Approximate values: calculated results with some random noise added.

Approximate DFT (r2SCAN) predicts the upper bound on the migration barrier (in all three dimensions) for B migration by the interstitial mechanism in GaN (P63mc, wurtzite, charge +3) to be 2.23 eV.
The approximate DFT (r2SCAN) upper bound on the migration barrier (in all three dimensions) for diffusion of interstitial phosphorus in WS₂ (No. 194, bulk 2H, q = -1) is 4.09 eV.
Approximate DFT (r2SCAN) | W migration by the interstitial mechanism in ZrSiO4 (I41/amd, zircon-type, charge +6) | upper bound on the migration barrier (in all three dimensions) | about 2.61 eV
With exchange and correlation described by approximate DFT (r2SCAN), the upper bound on the migration barrier (in all three dimensions) for diffusion of the Ge_{Al}-V_{Al} complex in Al₂O₃ (No. 12, θ-phase, q = -2) is 3.99 eV.
The upper bound on the migration barrier (in all three dimensions) obtained with approximate DFT (r2SCAN) for diffusion of the Si_{Ta}-V_{Ta} complex in TaN (No. 187, WC-type) is 4.28 eV.
For reference, the approximate DFT (r2SCAN) upper bound on the migration barrier (in all three dimensions) for diffusion of interstitial fluorine in SnO₂ (No. 136, rutile, q = -1) is about 1.2 eV.
As for diffusion of interstitial ruthenium in ZnO (No. 186, wurtzite, q = +2) (remark: At the highest saddle the closed shell isn't the lowest electronic state; If the spin changes on the way, to 4 unpaired electrons, the barrier in r2SCAN in the smaller cell could be as low as 1.13 eV; If the spin changes on the way, to 2 unpaired electrons, the barrier in r2SCAN could be as low as 1.01 eV; If the spin changes on the way, to 2 unpaired electrons, the barrier in HSE06 could be as low as 1.35 eV), the upper bound on the migration barrier (in all three dimensions) with approximate DFT (r2SCAN) comes out at 2.12 eV.
